Learned estimates of DFT results for real and hypothetical materials.

tetragonal Th₂N₂Te(102)/orthorhombic NbB(001), lattice match 4 | ML-r2SCAN+rVV10 (remark: this method failed a lab check) | separation work: 2.1 J/m²
Ca₃PdO₂ (space group P1̄), (010) slab | ML-r²SCAN | work function φ: 2.4 eV
cubic TaC(100)/cubic SrTiO₃(100) | ML-r2SCAN+rVV10 with HSE06 band edges (remark: this method failed a lab check) | n-type Schottky barrier height: 0.2 eV
Mg₂Ti₃O₈ (space group C2/m) | ML-r2SCANh (remark: without LO-TO splitting) | highest Γ-point phonon frequency: 725 cm-1